Calculated results with some random noise added

According to approximate HSE, Sn on In's site next to a vacancy of In in InGaZnO4 [P2/m] (an ordered alloy) (remark: the host may rearrange around Sn_In–v_In(+1); the host may rearrange around v_In(0)) has a binding energy (positive if they attract) (Sn_In(+1) + v_In(0) → Sn_In–v_In(+1)) of 0.49 eV.
At the approximate HSE level, the F–As complex (Fᵢ–As_Si) in 4H-SiC shows a binding energy (positive if they attract) (Fermi level at mid-gap) of 0.39 eV.
According to approximate HSE, a vacancy of Al next to a vacancy of O in alpha-Al2O3 [R-3c] (remark: v_Al–v_O(+3) can rearrange into a lower defect; the host may rearrange around v_Al–v_O(+3); the host may rearrange around v_Al(+1); v_Al can rearrange into a lower defect) has a binding energy (positive if they attract) (v_Al(+1) + v_O(+2) → v_Al–v_O(+3)) of 1.32 eV.
At the approximate HSE level, the Zr–Sc complex (Zr_Hf–Sc_Hf) in o-HfO₂ [Pca2₁, no. 29] shows a binding energy (positive if they attract) (between neutral defects) of -0.06 eV.
At the approximate HSE level, the vacancy–Al complex (V_N–Al_Si) in sinoite (Si₂N₂O) (remark: Al_Si–v_N can rearrange into a lower defect; v_N(0) can rearrange into a lower defect; v_N can rearrange into a lower defect) shows a binding energy (positive if they attract) (between neutral defects) of 3.4 eV.
At the approximate HSE level, the Sc–Mg complex (Sc_Ga–Mg_Ga) in GaN shows a binding energy (positive if they attract) (Mg_Ga(-1) + Sc_Ga(0) → Mg_Ga–Sc_Ga(-1)) of 0.29 eV.
According to approximate HSE, the Si–Mg complex (Si_Zn–Mg_Zn) in ZnO has a binding energy (positive if they attract) (Fermi level at the conduction band's bottom) of 0.07 eV.